(103)-oriented TaCu<sub>2</sub>Zn surface (P4/mmm, #123) by ML-r2SCAN => electron work function 4.4 eV